## orthorhombic InO3Sm, H interstitial defect (H_i)
an ML model of the study of a defect (r²SCAN, against HSE06's band edges) results
remark: further charges may be stable
mid-gap defect formation energy in the most favourable chemical-potential limit: 0.57 eV

## C8Hg4Mo3Ta3Ti2Y2 (I4/mmm)
ML-DFT-r2SCAN results
ωp: 3.43 eV

## amorphous Ni53Si36Sr11 oxide
ML-DFT-r2SCAN results
remark: a learned potential made the glass
total dielectric constant (electronic + ionic): 8.6

## MgN6Nb4 (Cmcm)
ML-DFT-r2SCAN results
enthalpy of formation: -1.19 eV per atom

## Si0.21875Ge0.78125/Si0.34375Ge0.65625 heterojunction on Ge0.875Sn0.125(001)
ML-HSE06+SOC results
remark: this method failed a lab check
valence band step from the second layer to the first layer: 0.06 eV

## AsBeInTe (R3m)
ML-DFT-r2SCAN results
shear modulus G: 32.4 GPa

## YIn on an AlGaSb2 (110) substrate
ML-DFT-r2SCAN results
interface energy per unit area: -0.39 J m-2

## amorphous Sb oxynitride with 23% N
an ML model of a learned potential results
mass per unit volume: 5.05 g/cc

## glassy Ti0.61W0.39Ox
ML-r²SCAN with HSE06's shift results
remark: a learned potential made the glass; this method failed a lab check
estimated optical band gap Eg from the Tauc plot: 3.99 eV

## Ga2GeTe(110) slab (I-42d), from the bulk band edges
ML-DFT-HSE06 results
IP: 4.96 eV

## PbC2O4 (P-1), Zr on C's site
ML-DFT-HSE06 results
remark: further charges may be stable
ε(0/+1) − Ev: 1.01 eV

## cadmium stannate (Cd2SnO4) (Pnma)
ML-DFT-HSE06 results
estimated band gap: 2.02 eV